Calculated results with some random noise added

compound, symmetry, system, functional, remark, result
silicon, -, Al_Si-Au_Si pair, approximate HSE06, -, transition level above valence band (+1/0) 0.11 eV
bulk 2H-WS2, -, "mobile interstitial Fe carrying total charge +1, unpaired electrons: 3", approximate r2SCAN, -, diffusion barrier (within the (0 0 1) plane) 0.47 eV
α-quartz SiO2, -, C_Si-F_i complex, approximate HSE06, C_Si–F_i(0) can rearrange into a lower defect; C_Si–F_i can rearrange into a lower defect; F_i can rearrange into a lower defect, complex binding energy with E_F at mid-gap -0.69 eV
Y3Al5O12, -, "0 state of diffusing Co interstitials, garnet, unpaired electrons: 1", approximate HSE06, -, kinetic barrier to long-range diffusion (in all three dimensions) 0.32 eV
monoclinic HfO2, -, Al_Hf substitution next to a Mg atom occupying a Hf site, approximate HSE06, the host may rearrange around Al_Hf–Mg_Hf(-1), transition level above valence band (-1/-3) 2.36 eV
MgO, Fm-3m, Ga_Mg-N_O pair, approximate HSE06, -, neutral-state association energy 4.44 eV
wurtzite AlN, -, substitutional S on the N site immediately neighbouring Y at a site normally held by Al, approximate HSE06, at or just beyond a band edge in HSE06, 0/-1 thermodynamic level below the CBM -0.06 eV
sapphire (Al2O3), -, Zn occupying one Al site and a single Si atom replacing Al side by side, approximate HSE06, -, +1/0 level relative to the VBM 0.65 eV
wurtzite GaN, P63mc, Li on Ga's site next to interstitial Be, approximate HSE06, Li_Ga–Be_i(0) can rearrange into a lower defect; Li_Ga–Be_i(0) is lower with its parts further apart; Li_Ga–Be_i can rearrange into a lower defect, transition level above valence band (+1/0) 0.17 eV
CuAu-type InGaAs2, -, "single Zn atom replacing Ga and the Ga vacancy on neighbouring sites, an ordered alloy", approximate HSE06, Zn_Ga–v_Ga(-2) is lower with its parts further apart; the host may rearrange around Zn_Ga–v_Ga(-2); Zn_Ga–v_Ga can rearrange into a lower defect; v_Ga can rearrange into a lower defect, binding energy (positive if they attract) (Fermi level at the conduction band's bottom) -0.41 eV
TiO2, -, "+2 state of Ni interstitial, anatase, unpaired electrons: 2", approximate r2SCAN, -, long-range migration barrier (in all three dimensions) 1.34 eV
Ga2O3, C2/m, "Mn migration by the interstitial mechanism, β-phase, charge +3, unpaired electrons: 4", approximate r2SCAN, -, hopping barrier for long-range diffusion (along [0 1 0]) 0.12 eV
4H-SiC, P63mc, first-neighbour pair formed by a vacant Si site and one Mg atom in place of a host Si atom, approximate HSE06, Mg_Si–v_Si can rearrange into a lower defect; v_Si can rearrange into a lower defect, "complex binding energy, Mg_Si(+1) + v_Si(0) → Mg_Si–v_Si(+1) 0.9 eV"
2H-WSe2, -, vacancy left by a missing Se atom as a nearest neighbour of Re on the W sublattice, approximate HSE06, the donor level of Re_W is probably too deep, binding energy (positive if they attract) (Re_W(+1) + v_Se(0) → Re_W–v_Se(+1)) -0.26 eV
hexagonal La2O3, P-3m1, single N atom replacing O and the F-on-O substitution on neighbouring sites, approximate HSE06, -, "energy lowering upon pairing, F_O(+1) + N_O(-1) → F_O–N_O(0) 0.34 eV"
HfZrO4, -, "interstitially diffusing C, q = +4, ordered ferroelectric", approximate r2SCAN, -, energy barrier for diffusion (excluding formation) (along [1 0 0]) 1.36 eV
zinc-blende GaSb, F-43m, Si on Sb's site next to interstitial H, approximate HSE06, -, binding energy with pair and constituents neutral 1.3 eV
Si3N4, P63/m, "O_int in the 0 charge state, β-phase", approximate r2SCAN, -, rate-limiting migration barrier (along [0 0 1]) 0.84 eV
BN, F-43m, "migration of interstitial Zr, zinc-blende, charge +4", approximate r2SCAN, "In r2SCAN a form with the displaced host atom further from the guest, or the host further rearranged, lies up to 0.6 eV below the lowest compact form", migration enthalpy (in all three dimensions) 4.05 eV
bixbyite Y2O3, -, N substituting for O as a nearest neighbour of Ca at a site normally held by Y, approximate HSE06, -, binding energy for all-neutral constituents 1.21 eV
NiSi2, Fm-3m, "Re_Ni–V_Ni pair, fluorite-type", approximate r2SCAN, "The final single points moved r2SCAN's barrier by +0.30 eV, so it depends on the k-points, or on which electronic state a run finds; In r2SCAN the search met a form with two or more host atoms on other elements' sites, 2.6 eV under the path's top; The r2SCAN search in 96 sites also met a path whose top is at only about 2.8 eV", energy barrier for diffusion (excluding formation) (in all three dimensions) 4.95 eV
zinc-blende CdTe, -, Ga-on-Cd substitution with the H_i defect as its nearest neighbour, approximate HSE06, -, binding energy of the neutral pair 1.1 eV
zinc-blende GaAs, -, vacant As site directly beside one Te atom in place of a host As atom, approximate HSE06, the host may rearrange around Te_As–v_As(0); Te_As–v_As can rearrange into a lower defect; v_As can rearrange into a lower defect, binding energy in the neutral charge state 1.57 eV
wurtzite ZnO, -, Ag_Zn-N_O pair, approximate HSE06, -, energy released by the reaction Ag_Zn(0) + N_O(+2) → Ag_Zn–N_O(+2) 2.54 eV
InGaZnO4, P2/m, "complex of an Al_Zn substitution and tin replacing a gallium atom, an ordered alloy", approximate HSE06, at or just beyond a band edge in HSE06, transition level above valence band (+2/0) 3.07 eV
ZnSe, -, "interstitially diffusing Mg in the +2 charge state, zinc-blende", approximate r2SCAN, -, activation energy for migration (in all three dimensions) 0.44 eV
C, Fd-3m, N on C's site next to O on C's site, approximate HSE06, -, stabilization energy of the pair in N_C(0) + O_C(-1) → N_C–O_C(-1) 4.01 eV
cubic Sc2O3, -, Si on Sc's site next to Si on Sc's site, approximate HSE06, some electrons of Si_Sc–Si_Sc(-4) may be the host's own, "-2/-4 level, VBM-referenced 5.29 eV"
YOF, -, "Mg_Y–V_Y pair carrying total charge -4, rhombohedral", approximate r2SCAN, "1 of the search's elastic bands or relaxations gave no result, which could hide a lower path; The guest and the vacancy have formal charges of one sign, so they may repel, and be kept together only by the definition", migration barrier (within the (0 0 1) plane) 2.67 eV
2H-MoS2, -, nearest-neighbor pair of F replacing a S atom and F on the S site, approximate HSE06, -, energy of the 0/-1 transition above the valence band top 1.44 eV